Estimated by a model fitted to DFT

We ran ML-r²SCAN+rVV10 on Sc3InN(110) grown on Nb3Te4(10-10) and found that its work of separation is 1.66 J/m².
When YNi2(100) grown on Pt2Si(101) is calculated with ML-r²SCAN+rVV10, the work of separation is 3.21 J/m².
We ran ML-r²SCAN+rVV10 on Co2MnSn(111) grown on TaON(100) (remark: this method failed a lab check: work of separation) and found that its work of separation is 2.1 J/m².
When Fm-3m Co(100) on P6/mmm LaGa2(10-12) is calculated with ML-r²SCAN+rVV10, the work of separation is 2.74 J/m².
When NbAu2(11-20) grown on HfMo2(100) is calculated with ML-r²SCAN+rVV10, the work of separation is 4.54 J/m².
We ran ML-r²SCAN+rVV10 on BiSe2(10-1) grown on Ca4As2O(101) and found that its work of separation is 1.14 J/m².
We ran ML-r²SCAN+rVV10 on Fd-3m LuIr2(110) on P42/n Hf3Ge(100) and found that its work of separation is 5.05 J/m².
When TiSe(10-10) grown on Au(111) is calculated with ML-r²SCAN+rVV10, the work of separation is 1.19 J/m².
When Pt(111) grown on GdScO3(110) is calculated with ML-r²SCAN+rVV10 (remark: this method failed a lab check: work of separation), the work of separation is 1.48 J/m².
When LaPb3(111) grown on Ni(110) is calculated with ML-r²SCAN+rVV10, the work of separation is 2.86 J/m².
We ran ML-r²SCAN+rVV10 on Fm-3m Pt(110) on P-3m1 Pr2O3(01-11) (remark: this method failed a lab check: work of separation) and found that its work of separation is 1.99 J/m².
We ran ML-r²SCAN+rVV10 on Nb3Sn(110) grown on ZrSi2(001) and found that its work of separation is 4.25 J/m².
When Os(0001) grown on AlTaO4(010) is calculated with ML-r²SCAN+rVV10 (remark: this method failed a lab check: work of separation), the work of separation is 1.51 J/m².
We ran ML-r²SCAN+rVV10 on Pt3Ge(101) grown on In(101) and found that its work of separation is 2.5 J/m².
When CuAl2(101) grown on Mg(10-11) is calculated with ML-r²SCAN+rVV10, the work of separation is 1.79 J/m².
We ran ML-r²SCAN+rVV10 on Fm-3m ErAs(100) on Pm-3m LaMg(110) and found that its work of separation is 1.51 J/m².
We ran ML-r²SCAN+rVV10 on a film of Hf(0001) on Mo2N(001) (remark: this method has passed no lab check, and failed one on pairs that react) and found that its work of separation is 4.36 J/m².
We ran ML-r²SCAN+rVV10 on Fm-3m Al(111) on P63/mmc Ru(10-11) and found that its work of separation is 5.19 J/m².
We ran ML-r²SCAN+rVV10 on a film of Zr(0001) on 4H-structured SiC(11−20) (remark: this method failed its lab check) and found that its work of separation is 4.15 J/m².
We ran ML-r²SCAN+rVV10 on MoN(10-10) grown on Sr3As4(110) (remark: this method failed a lab check: work of separation) and found that its work of separation is 1.46 J/m².
When Fd-3m LaRu2(110) on P21/m Bi2In4S9(100) is calculated with ML-r²SCAN+rVV10 (remark: this method failed a lab check: work of separation), the work of separation is 1.65 J/m².
When Bi2Te3(0001) grown on GeSe(001) is calculated with ML-r²SCAN+rVV10, the work of separation is 0.23 J/m².
We ran ML-r²SCAN+rVV10 on HoTe(100) grown on TlBiS2(0001) (remark: this method failed a lab check: work of separation) and found that its work of separation is 0.46 J/m².
We ran ML-r²SCAN+rVV10 on Ta2AlC(0001) grown on As2Te3(001) (remark: this method failed a lab check: work of separation) and found that its work of separation is 3.04 J/m².